Compound  Symmetry  System  Functional  Work function φ [eV]
NbMo4  #12  (310) surface plane  ML-r²SCAN  4.18
Ba2Mg2In15Pt2  #107  (100) surface plane  ML-r²SCAN  3.84